Surrogate-model predictions

Q: What does estimated HSE06 give for the Ti$_\text{Hf}$-Nb$_\text{Hf}$ associate in baddeleyite-type HfO$_2$?
A: The binding energy of the complex for Fermi energy at mid-gap (isolated defects minus complex) is 0.08 eV.

Task: estimate the ML-predicted HSE06 result for the O$_\text{C}$-Bi$_\text{Si}$ associate in 4H-SiC (space group P6$_3$mc).
Answer: binding energy of the complex for neutral pair from neutral constituents (isolated defects minus complex) 2.39 eV